Approximate values from a learned model for real and hypothetical materials (not calculations)

With ML-DFT (r2SCAN), we obtain for As7Co12Zr2 (P-6) an E_f of -0.34 eV atom⁻¹.
With an ML model of a dielectric-dependent hybrid with spin–orbit coupling, we obtain for β-Al0.25In0.25Ga1.5O3/β-In0.25Ga1.75O3 on β-Al0.5In0.5GaO3(010) (remark: this method failed a lab check) an Ec(β-In0.25Ga1.75O3) - Ec(β-Al0.25In0.25Ga1.5O3) of -0.20 eV.
With ML-r2SCAN+U+rVV10, we obtain for Br6GeTlV (P312) an effective mass of holes of 1.67 m₀.
With ML-r2SCAN+rVV10 with HSE06 band edges, we obtain for monoclinic Ta2O5 (100) covered by face-centered cubic Pd (110), lattice match 2 (remark: this method failed a lab check) an n-type Schottky barrier of 0.96 eV.
With ML-r2SCAN+rVV10, we obtain for the (010) surface plane of ClGaO (Pnnm) an ionization energy of 8.27 eV.
Calculations on the (110) surface of Ag5Cu3 (Pbam) with ML-DFT (r2SCAN) yield an E_vac − EF of 4.29 eV.
Calculations on bilayer Rh5S2Te4 with ML-r2SCAN+rVV10 (remark: this method failed a lab check) yield a work of adhesion (Wad) of 0.597 J/m2.
Calculations on amorphous Si64Se36 with ML-DFT (r2SCAN) (remark: a learned potential made the glass) yield a static relative permittivity of 9.7.